Estimated by a model fitted to DFT

## 4H-SiC, nearest-neighbour configuration of Si at a site normally held by C and a single Cl atom replacing Si
ML-predicted HSE06 results
remark: shallow levels aren't counted
-1/-2 ionization level above the VBM: 3.13 eV

## wurtzite AlN, Zn atom occupying an Al site beside Si replacing an Al atom
ML-predicted HSE06 results
binding energy (positive if they attract) (Si_Al(+1) + Zn_Al(-1) → Si_Al–Zn_Al(0)): 0.64 eV

## α-quartz SiO2 [P3221], substitutional yttrium on the silicon sublattice beside arsenic on the silicon site
ML-estimated HSE06 results
energy lowering upon pairing, As_Si(+1) + Y_Si(0) → As_Si–Y_Si(+1): 0.75 eV

## hexagonal La2O3, Sr_La substitutional defect in the first coordination shell of Zn on the La sublattice
estimated HSE06 results
energy lowering upon pairing, Sr_La(-1) + Zn_La(0) → Sr_La–Zn_La(-1): 0.21 eV

## alpha-Al2O3, interstitial Cr beside Cl substituting for O
ML-estimated HSE06 results
pair binding energy for a Fermi level at mid-gap: -0.27 eV

## c-Si, Ag_Si-Ge_Si complex
estimated HSE06 results
association energy for Ag_Si(0) + Ge_Si(0) → Ag_Si–Ge_Si(0): 0.11 eV

## Hf0.5Zr0.5O2 in hafnia's polar orthorhombic form, with Hf and Zr in alternate (001) planes, C at a Hf site next to a Si atom occupying a Hf site
estimated HSE06 results
remark: shallow levels aren't counted
E(+3/+2) − E_VBM: 0.73 eV

## polar orthorhombic HfO2, Se interstitial in the -2 charge state
surrogate r2SCAN results
rate-limiting migration barrier: 1.14 eV

## MgO, +3 state of Sc interstitial, rock-salt
ML-predicted HSE06 results
migration barrier: 2.42 eV

## wurtzite GaN, single C atom replacing Ga with an extra Ga atom between lattice sites as its nearest neighbour
ML-HSE06 results
binding energy (Fermi level at the valence band's top): 1 eV

## zinc-blende GaAs [F-43m], nearest-neighbor pair of Te on the As site and substitutional Mn on the Ga sublattice
estimated HSE06 results
binding energy (positive if they attract) (Mn_Ga(-1) + Te_As(+1) → Mn_Ga–Te_As(0)): 0.59 eV

## zinc-blende AlAs, interstitial H next to interstitial K
estimated HSE06 results
remark: shallow levels aren't counted
+2/0 level relative to the VBM: 0.59 eV

## Ge-I, O_Ge-P_Ge pair
ML-estimated HSE06 results
binding energy (positive if they attract) (O_Ge(0) + P_Ge(+1) → O_Ge–P_Ge(+1)): 1.03 eV

## monoclinic ZrO2 [P21/c], nearest-neighbor pair of Si at a Zr site and S at an O site
ML-predicted HSE06 results
remark: shallow levels aren't counted
CBM-referenced depth of ε(+6/+4): 4.41 eV

## BeO, Fe_Be + V_Be complex [-3], wurtzite
ML-HSE06 results
long-range migration barrier: 2.14 eV

## beta-Si3N4 [P63/m], complex of a Na_Si substitution and a V_Si vacancy
ML-estimated HSE06 results
binding energy at E_F = the conduction band's bottom: -2.83 eV